Machine-learning estimates for real and hypothetical materials (not first-principles results)

crystal & symmetry & theory & resistivity times mean free path along best axis [×10⁻¹⁶ Ω m²] \\
\hline
Rb$_{6}$Mn$_{3}$Br$_{14}$ & P3 & ML-r²SCAN+U+rVV10 & 194 \\
Y$_{5}$HfS$_{6}$ & C2/m & ML-r²SCAN & 10.9 \\
Y$_{5}$V$_{6}$Ge$_{2}$Pd$_{4}$Ru$_{9}$ & Pmmm & ML-r²SCAN & 16.7 \\
Sc$_{5}$Ti$_{5}$AlGaIr$_{12}$ & C2 & ML-r²SCAN & 11.6 \\
Ti8Cr5Sb4P3 & R3m & ML-r²SCAN & 28.8 \\
Li$_{8}$In$_{2}$Cu$_{12}$Ni$_{5}$Ag & R$\bar{3}$m & ML-r²SCAN & 11.0 \\
Mg$_{6}$SnRu$_{5}$ & Immm & ML-r²SCAN & 10.5 \\
Ca2Hf6Zn17Ag10Ir3 & R-3m & ML-r²SCAN & 18.4 \\
Ba$_{2}$AgBi$_{2}$ & C2/m & ML-r²SCAN+rVV10 & 263 \\
Sr$_{3}$SeAl$_{3}$B$_{2}$ & P$\bar{6}$2m & ML-r²SCAN & 18.6 \\
Ga$_{8}$Pd$_{2}$Au & Immm & ML-r²SCAN & 11.4 \\
W2Hf5AlB2 & Pm & ML-r²SCAN & 10.5 \\
Hf$_{3}$Zr$_{2}$In$_{3}$ & Pmmm & ML-r²SCAN & 14.3 \\
Sc$_{5}$Ga$_{2}$Sb & I4/mcm & ML-r²SCAN & 28.0 \\
Y$_{2}$AgRh$_{2}$ & Immm & ML-r²SCAN & 13.6 \\
YTa$_{3}$Fe$_{8}$ & P3m1 & ML-r²SCAN & 17.2 \\